Compound; Functional; Remark; Result
β-Al0.25In0.25Ga1.5O3/β-(AlxGa1−x)2O3 (x = 0.25) interface, (−201) orientation, at the in-plane lattice constant of β-AlGaO3; an ML model of a dielectric-dependent hybrid+SOC; this method failed a lab check; valence band offset of β-Al0.25In0.25Ga1.5O3 with respect to β-Al0.5Ga1.5O3 0.22 eV
PbZrxHf1−xO3 (x = 0.25)/SrxPb1−xHfO3 (x = 0.5) interface, (001) orientation, at the in-plane lattice constant of BaSnO3; an ML model of a dielectric-dependent hybrid+SOC; this method failed a lab check; valence band offset of PbZr0.25Hf0.75O3 with respect to Sr0.5Pb0.5HfO3 0.04 eV
β-AlxIn1−xGaO3 (x = 0.5)/β-(AlxGa1−x)2O3 (x = 0.625) interface, (010) orientation, at the in-plane lattice constant of β-Al1.25Ga0.75O3; an ML model of a dielectric-dependent hybrid+SOC; this method failed a lab check; valence band offset of β-Al0.5In0.5GaO3 with respect to β-Al1.25Ga0.75O3 0.39 eV
β-Al0.5In0.25Ga1.25O3/β-AlGaO3 interface, (001) orientation, at the in-plane lattice constant of β-Al1.5In0.5O3; an ML model of a dielectric-dependent hybrid+SOC; this method failed a lab check; valence band offset of β-Al0.5In0.25Ga1.25O3 with respect to β-AlGaO3 0.17 eV
BaZrxHf1−xO3 (x = 0.75)/KNbO3 interface, (001) orientation, at the in-plane lattice constant of Ba0.5Sr0.5HfO3; an ML model of a dielectric-dependent hybrid+SOC; this method failed a lab check; valence band offset of BaZr0.75Hf0.25O3 with respect to KNbO3 -0.62 eV
β-Al1.25In0.25Ga0.5O3/β-Al0.75In0.5Ga0.75O3 interface, (010) orientation, at the in-plane lattice constant of β-Al1.25In0.25Ga0.5O3; an ML model of a dielectric-dependent hybrid+SOC; this method failed a lab check; valence band offset of β-Al1.25In0.25Ga0.5O3 with respect to β-Al0.75In0.5Ga0.75O3 -0.22 eV
BaTiO3/LaAlO3 interface, (001) orientation, at the in-plane lattice constant of NdGaO3; an ML model of a dielectric-dependent hybrid+SOC; this method failed a lab check; valence band offset of BaTiO3 with respect to LaAlO3 0.29 eV
SrxPb1−xHfO3 (x = 0.5)/SrHfO3 interface, (001) orientation, at the in-plane lattice constant of Sr0.5Pb0.5HfO3; an ML model of a dielectric-dependent hybrid+SOC; this method failed a lab check; valence band offset of Sr0.5Pb0.5HfO3 with respect to SrHfO3 1.20 eV
Sr0.5Pb0.5Hf0.5Ge0.5O3/YScO3 on SrTiO3(001); an ML model of a dielectric-dependent hybrid+SOC; this method failed a lab check; valence band offset of Sr0.5Pb0.5Hf0.5Ge0.5O3 with respect to YScO3 0.66 eV
β-(AlxGa1−x)2O3 (x = 0.375)/β-(InxGa1−x)2O3 (x = 0.25) interface, (−201) orientation, at the in-plane lattice constant of β-Al0.25Ga1.75O3; an ML model of a dielectric-dependent hybrid+SOC; this method failed a lab check; valence band offset of β-Al0.75Ga1.25O3 with respect to β-In0.5Ga1.5O3 -0.43 eV
Ca0.5Pb0.5Zr0.25Ti0.75O3/Ba0.5Sr0.5Zr0.75Sn0.25O3 interface, (001) orientation, at the in-plane lattice constant of PbSnO3; an ML model of a dielectric-dependent hybrid+SOC; this method failed a lab check; valence band offset of Ca0.5Pb0.5Zr0.25Ti0.75O3 with respect to Ba0.5Sr0.5Zr0.75Sn0.25O3 1.70 eV
CaxPb1−xHfO3 (x = 0.5)/LaScxIn1−xO3 (x = 0.5) interface, (001) orientation, at the in-plane lattice constant of Ba0.5Pb0.5SnO3; an ML model of a dielectric-dependent hybrid+SOC; this method failed a lab check; valence band offset of Ca0.5Pb0.5HfO3 with respect to LaSc0.5In0.5O3 0.88 eV
BaxSr1−xHfO3 (x = 0.5)/LaScO3 interface, (001) orientation, at the in-plane lattice constant of GdScO3; an ML model of a dielectric-dependent hybrid+SOC; this method failed a lab check; valence band offset of Ba0.5Sr0.5HfO3 with respect to LaScO3 -0.50 eV
BaSnxGe1−xO3 (x = 0.75)/SrxPb1−xHfO3 (x = 0.5) interface, (001) orientation, at the in-plane lattice constant of BaTiO3; an ML model of a dielectric-dependent hybrid+SOC; this method failed a lab check; valence band offset of BaSn0.75Ge0.25O3 with respect to Sr0.5Pb0.5HfO3 -1.27 eV
K0.5Na0.5TaO3/BaTi0.25Ge0.75O3 on PrScO3(001); an ML model of a dielectric-dependent hybrid+SOC; this method failed a lab check; valence band offset of K0.5Na0.5TaO3 with respect to BaTi0.25Ge0.75O3 -0.27 eV
β-Al1.5In0.25Ga0.25O3/β-Al1.25In0.25Ga0.5O3 interface, (001) orientation, at the in-plane lattice constant of β-Ga2O3; an ML model of a dielectric-dependent hybrid+SOC; this method failed a lab check; valence band offset of β-Al1.5In0.25Ga0.25O3 with respect to β-Al1.25In0.25Ga0.5O3 -0.08 eV
BaxSr1−xHfO3 (x = 0.5)/SrZrxHf1−xO3 (x = 0.75) interface, (001) orientation, at the in-plane lattice constant of CaZrO3; an ML model of a dielectric-dependent hybrid+SOC; this method failed a lab check; valence band offset of Ba0.5Sr0.5HfO3 with respect to SrZr0.75Hf0.25O3 0.03 eV
LaAlxLu1−xO3 (x = 0.5)/SrHfxTi1−xO3 (x = 0.25) interface, (001) orientation, at the in-plane lattice constant of SrZr0.5Sn0.5O3; an ML model of a dielectric-dependent hybrid+SOC; this method failed a lab check; valence band offset of LaAl0.5Lu0.5O3 with respect to SrHf0.25Ti0.75O3 0.02 eV
KTaxNb1−xO3 (x = 0.25)/LaAlO3 interface, (001) orientation, at the in-plane lattice constant of NdGaO3; an ML model of a dielectric-dependent hybrid+SOC; this method failed a lab check; valence band offset of KTa0.25Nb0.75O3 with respect to LaAlO3 -0.05 eV
β-Ga2O3/β-AlInxGa1−xO3 (x = 0.25) interface, (010) orientation, at the in-plane lattice constant of β-In0.25Ga1.75O3; an ML model of a dielectric-dependent hybrid+SOC; this method failed a lab check; valence band offset of β-Ga2O3 with respect to β-AlIn0.25Ga0.75O3 0.10 eV
β-AlGaO3/β-AlInxGa1−xO3 (x = 0.5) interface, (−201) orientation, at the in-plane lattice constant of β-Al0.25Ga1.75O3; an ML model of a dielectric-dependent hybrid+SOC; this method failed a lab check; valence band offset of β-AlGaO3 with respect to β-AlIn0.5Ga0.5O3 -0.44 eV
PbSnO3/SrHfxGe1−xO3 (x = 0.5) interface, (001) orientation, at the in-plane lattice constant of Sr0.5Pb0.5Zr0.25Ti0.75O3; an ML model of a dielectric-dependent hybrid+SOC; this method failed a lab check; valence band offset of PbSnO3 with respect to SrHf0.5Ge0.5O3 0.93 eV
BaSnO3/LaScO3 on Ca0.5Pb0.5SnO3(001); an ML model of a dielectric-dependent hybrid+SOC; this method failed a lab check; valence band offset of BaSnO3 with respect to LaScO3 -0.69 eV
BiAlxSc1−xO3 (x = 0.5)/PbSnxTi1−xO3 (x = 0.5) interface, (001) orientation, at the in-plane lattice constant of BiAl0.5Sc0.5O3; an ML model of a dielectric-dependent hybrid+SOC; this method failed a lab check; valence band offset of BiAl0.5Sc0.5O3 with respect to PbSn0.5Ti0.5O3 -0.06 eV